Properties predicted by machine learning for known or invented materials.

ErAs contact to F-terminated diamond(001) / ML-r2SCAN with HSE06 band edges (remark: this method failed a lab check; 4f levels left out) / electron barrier: 0.71 eV
NaMnVO4 (Pnma) / ML-r2SCAN+U / predicted band gap: 2.48 eV
C14H12N2O5 (C2/m) / ML-r2SCAN+rVV10 / shear modulus: 6.3 GPa
InSnF7 (P21) / ML-r2SCAN / static permittivity: 7.1
trigonal Sb2Te(0001) on a cubic Pd3Sn(111) substrate / ML-r2SCAN+rVV10 (remark: this method failed a lab check) / work of separation: 1.35 J/m²
MgEr contact to ZnO(0001) / ML-r2SCAN with HSE06 band edges (remark: this method failed a lab check; 4f levels left out) / electron barrier: -0.07 eV
BiBAs2 (I-42d), vanadium incorporated on the bismuth sublattice / ML-DD-RSH-CAM (remark: further charges may be stable) / transition level above valence band (0/-1): 0.21 eV
Sr(111) on Si-ended Ti3SiC2(0001) (312 MAX structure) / ML-r2SCAN+rVV10 (remark: this method failed a lab check) / work of separation: 2.20 J/m²
AlSiO3 (P-31m), Cl_O center / ML-HSE06 (remark: further charges may be stable) / transition level above valence band (+1/0): 4.58 eV
amorphous Si0.65P0.26Al0.09O2.08 / ML-r2SCAN (remark: a learned potential made the glass) / static dielectric constant: 4.08
AcCdIO6 (P312) / ML-r2SCAN / predicted band gap: 2.78 eV
amorphous Zn0.68B0.13Mg0.11Ti0.08O1.15 / ML-r2SCAN+rVV10 (remark: a learned potential made the glass) / density: 4.74 g/cm³
CdGe(PO4)2 (C2/m), (10-1) surface plane / ML-r2SCAN / ionization potential: 8.14 eV
Zn2Ga2Ge (I4/mmm) / ML-r2SCAN / plasma frequency: 8.72 eV
amorphous Nb55Bi39Si6 oxide / ML-r2SCAN with HSE06's shift (remark: a learned potential made the glass; this method failed a lab check) / predicted Tauc gap: 3.88 eV
Lu3Co15Ni8Rh4 (P63/mmc) / ML-r2SCAN / predicted band gap: 0.00 eV
BaY9Ga2Te8 (P2/m), (301) surface plane / ML-PBEsol / surface energy: 0.57 J/m²
bcc Mo, dilute Ba dopant / ML-r2SCAN / heat of solution from its element: 6.23 eV
RhCu9Zn8 (R-3m) / ML-r2SCAN / energy of formation: -0.12 eV per atom
Sr2GaIrRh (Cmmm) / ML-r2SCAN / bulk modulus: 65 GPa
Ti2Te3Se (P-3m1) / ML-HSE06 / predicted band gap: 0.00 eV
monoclinic TaON(100) contacted by C49 ZrSi2(001) / ML-r2SCAN+rVV10 with HSE06 band edges (remark: this method failed a lab check) / electron barrier: 0.28 eV
amorphous silicon calcium oxynitride (Ca/(Si+Ca) = 0.21, N/(N+O) = 0.39) / ML-r2SCAN+rVV10 (remark: a learned potential made the glass) / Young's modulus: 116 GPa
ZnInAlO4 (Cmcm), F_O center / ML-DD-RSH-CAM (remark: further charges may be stable) / transition level above valence band (+1/0): 4.86 eV
Ta2AlC contact to AlN(000-1) / ML-r2SCAN with HSE06 band edges (remark: this method failed a lab check) / electron barrier: 2.69 eV
In0.1875Al0.6875Ga0.125N/Al0.375Ga0.625N on AlN(0001) / ML-HSE06 + spin-orbit coupling (remark: this method failed a lab check) / hole barrier from the first layer into the second: 0.07 eV
Ca3Zn3N (Fd-3m), Zn–Ca antisite pair, charge: 0 / ML-r2SCAN / energy to exchange two nearby atoms: 2.59 eV
WSe2 monolayer/amorphous Nb0.9Ga0.1O2.4 interface / ML-r2SCAN with hybrid band edges (remark: a learned potential made the glass; this method failed a lab check) / electron barrier: -0.44 eV
amorphous aluminum titanium oxynitride (Ti/(Al+Ti) = 0.43, N/(N+O) = 0.39) / ML-r2SCAN with HSE06's shift (remark: a learned potential made the glass; this method failed a lab check) / predicted Tauc gap: 3.41 eV
amorphous Fe0.83Co0.09B0.08 / ML-r2SCAN (remark: a learned potential made the glass) / formation energy: 0.08 eV/atom
CdBAlSnAs4 (I-4) / ML-HSE06 / energy of formation: -0.18 eV per atom
YRh3 (P63/mmc) / ML-HSE06 / predicted band gap: 0.00 eV